Every entry in this file is a machine-learned estimate of what the listed functional would return, not a calculated or measured result. Some random noise has been added.

The estimated HSE06 number for the Eb for neutral defects (isolated defects minus complex) of a scandium-site vacancy neighboring a palladium interstitial defect in cubic scandium oxide is 8.04 eV.
For the As-Na pair (As_O–Na_i) in rhombohedral LaAlO3 (R-3c), we find the estimated HSE06 binding energy (positive if they attract) (between neutral defects) to be about 3.7 eV.
With the estimated HSE06 functional, the E_bind for neutral pair from neutral constituents (positive = bound) for a Co_Al-N_i pair in θ-aluminium oxide works out to 1.5 eV.
Result for a vacancy on the oxygen sublattice paired with an arsenic substitutional on oxygen in cubic Sc2O3 (#206), estimated HSE06 level, binding energy Eb (positive = bound) for neutral pair from neutral constituents: 4.4 eV.
The pair binding energy (energy of the isolated neutral defects minus that of the neutral pair) for an extra niobium atom on the monolayer as a nearest neighbour of the Sb_Te substitutional defect in ML MoTe2, according to estimated HSE06, is 0.0 eV.
Turning to a phosphorus atom occupying an oxygen lattice site next to a bismuth atom occupying a tin lattice site (P_O–Bi_Sn) in tetragonal SnO, the estimated HSE06 binding energy (positive if they attract) (between neutral defects) amounts to about 1.3 eV.
